## TlInCl2 (space group No. 123)
ML-r2SCAN+rVV10 results
hole DOS mass mdh: 0.48 m_0

## Sr3CeTh2P6 (space group No. 12)
ML-r2SCAN+rVV10 results
hole DOS mass mdh: 2.08 m_0